Output of a DFT surrogate.

ML-r2SCAN+rVV10 run on Pn-3m Cu2O(110) on Imma Ca3GeO(121) finished: interface dipole = 1.6 eV
ML-r2SCAN+rVV10 run on ZnTe(100) [F-43m]/CuInSe2(110) [I-42d] finished: interface dipole = 0.0 eV